Estimates for ideal, clean interfaces

ML-r2SCAN+rVV10 run on film of face-centered cubic Pb (111) on cubic Li2Te (110) (remark: this method failed a lab check: work of separation) finished: work of separation = 0.4 J/m²
ML-r2SCAN+rVV10 run on film of β-Ta2N (11-2-1) on high-temperature BaSiO3 (001) (remark: this method failed a lab check: work of separation) finished: work of separation = 1.41 J/m²
ML-r2SCAN+rVV10 run on film of cubic YB12 (100) on pyroxene-type BiGaO3 (001) (remark: this method failed a lab check: work of separation) finished: work of separation = 1.75 J/m²
ML-r2SCAN+rVV10 run on film of hexagonal Mg (0001) on orthorhombic GdScO3 (110) (remark: this method failed a lab check: work of separation) finished: work of separation = 1.06 J/m²
ML-r2SCAN+rVV10 run on film of tetragonal Sn (100) on orthorhombic CuSe2 (010) finished: work of separation = 0.66 J/m²
ML-r2SCAN+rVV10 run on film of orthorhombic PtGe2 (110) on tetragonal Cu2ZnSiTe4 (001) (remark: this method failed a lab check: work of separation) finished: work of separation = 0.83 J/m²
ML-r2SCAN+rVV10 run on K (110) on an YF3 (010) substrate (remark: this method failed a lab check: a work of adhesion's change between two substrates) finished: work of separation = 0.4 J/m²
ML-r2SCAN+rVV10 run on film of face-centered cubic Pt (111) on cubic Cs2SnCl6 (100) (remark: this method failed a lab check: work of separation) finished: work of separation = 0.34 J/m²
ML-r2SCAN+rVV10 run on F-43m InSb(110) on P43212 Cu2S(101) finished: work of separation = 0.63 J/m²
ML-r2SCAN+rVV10 run on P63/mmc Ti2AlN(0001) on Pnnm CuSe2(010) finished: work of separation = 3.73 J/m²
ML-r2SCAN+rVV10 run on film of trigonal Ge2Sb2Te5 (0001) on hexagonal ZnS (10-10) finished: work of separation = 0.26 J/m²
ML-r2SCAN+rVV10 run on P63/mcm Ti5Si3(0001) on P63/mmc C(0001) finished: work of separation = 1.47 J/m²
ML-r2SCAN+rVV10 run on film of orthorhombic CuSbS2 (001) on tetragonal Sr2ZnN2 (001) finished: work of separation = 0.91 J/m²
ML-r2SCAN+rVV10 run on R-3c AlF3(11-20) on Fm-3m RbBr(110) finished: work of separation = 0.39 J/m²
ML-r2SCAN+rVV10 run on film of CrB-type TaB (001) on hexagonal MoSe2 (0001) (remark: this method failed a lab check: work of separation) finished: work of separation = 1.03 J/m²
ML-r2SCAN+rVV10 run on film of hexagonal AuSn (0001) on trigonal MgCl2 (0001) (remark: this method failed a lab check: work of separation) finished: work of separation = 0.17 J/m²
ML-r2SCAN+rVV10 run on P42/mnm IrO2(100) on I4/mmm In(001) finished: work of separation = 2.4 J/m²
ML-r2SCAN+rVV10 run on film of MgCu2-type ScNi2 (100) on tetragonal MoSi2 (001) finished: work of separation = 3.85 J/m²
ML-r2SCAN+rVV10 run on film of chalcopyrite AgGaTe2 (101) on tetragonal PdS (100) finished: work of separation = 0.71 J/m²
ML-r2SCAN+rVV10 run on Cmcm HfSi2(021) on Ia-3 La2O3(110) (remark: this method failed a lab check: work of separation) finished: work of separation = 1.12 J/m²
ML-r2SCAN+rVV10 run on film of InSe (0001) [P6_3/mmc] on trigonal CdAs2O6 (10-10) finished: work of separation = 0.32 J/m²
ML-r2SCAN+rVV10 run on film of B1 HoS (100) on orthorhombic Ir2Si (100) finished: work of separation = 2.96 J/m²
ML-r2SCAN+rVV10 run on film of orthorhombic Ni3B (001) on cubic CaS (100) (remark: this method failed a lab check: work of separation) finished: work of separation = 1.67 J/m²
ML-r2SCAN+rVV10 run on film of orthorhombic Bi2O2S (021) on tetragonal Dy2O2Te (102) finished: work of separation = 1.2 J/m²